# Approximate values from a learned model for possibly hypothetical materials (not simulated directly)

compound	theory	φ_Bn [eV]
Sn(100) on GaN(11−20) (wurtzite structure)	ML-r²SCAN+rVV10 with HSE06 band edges	1.03
Bi(0001) on Li2SiO3(100) (lithium metasilicate structure)	ML-r²SCAN+rVV10 with HSE06 band edges	4.09
Rh(111)/Ta2O5(100) interface	ML-r²SCAN+rVV10 with HSE06 band edges	1.21
CuZn(110)/Sr-ended SrHfO3(010) interface	ML-r²SCAN+rVV10 with HSE06 band edges	2.71